Rough figures, taken from calculations and perturbed at random

{"compound": "monoclinic HfO2", "system": "S in place of one O atom", "method": "approximate HSE06", "remark": "S_O(+8) may not be converged; the host may rearrange around S_O(+6); S_O(+6) may not be converged", "(+8/+6) level measured from the valence band maximum [eV]": 0}